Output of a DFT surrogate:

Formula & Space group & Theory & Remark & Result \\
\hline
LaRuTe & No. 156 & ML-DFT (r2SCAN) & - & bulk modulus B$_{0}$ 83 GPa \\
CuTe–α-Ga$_{2}$O$_{3}$(0001) interface & - & ML-r2SCAN with HSE06 band edges & this method failed a lab check & n-type Schottky barrier 2.13 eV \\